Estimated by a model fitted to DFT

| formula | method | remark | work of separation [J/m²] |
|---|---|---|---|
| NiTe2 (0001)/RhSi (111) junction | estimated r2SCAN+rVV10 | - | 2.1 |
| I4/m Ti5Te4(110) on Fm-3m SrF2(111) | estimated r2SCAN+rVV10 | this method failed a lab check: work of separation | 0.5 |
| Zr3Te (110)/SrGa4O7 (110) junction | estimated r2SCAN+rVV10 | this method failed a lab check: work of separation | 2.6 |
| Fm-3m YSe(100) on F-43m AlSb(100) | estimated r2SCAN+rVV10 | this method failed a lab check: work of separation | 1.2 |